At the ML-r2SCAN level, Al4Sn3Zn in P1 shows a plasma energy ħω_p of 5.34 eV. At the ML-PBE0 level, LaNdO3 in Pna21 (remark: 4f levels left out) shows an estimated energy gap of 6.36 eV. According to ML-r2SCAN, Tl2Ag2PaSe4 (thallium silver protactinium selenide) in C2/m, no. 12 has an electron band mass of 1.47 m_e. According to ML-r2SCAN+rVV10, C9H7AgN2 in P2_1, no. 4 has an electron band mass of 3.4 m_e.